Estimated by a model fitted to DFT

estimated DFT-HSE06 gives a Re–Sr defect pair (ReHf–SrHf) in ferroelectric orthorhombic hafnia (remark: shallow levels aren't counted) a (-5/-6) level relative to the valence band maximum of 5.81 eV.
estimated DFT-HSE06 gives Hf on Ga's site next to Na on Ga's site in wurtzite GaN [P63mc] (remark: shallow levels aren't counted) a (0/-1) level relative to the valence band maximum of 0.71 eV.
ML-predicted DFT-HSE06 gives a C–Sn defect pair (CSi–SnC) in 4H-silicon carbide (remark: shallow levels aren't counted) a (+1/0) level relative to the valence band maximum of 0.95 eV.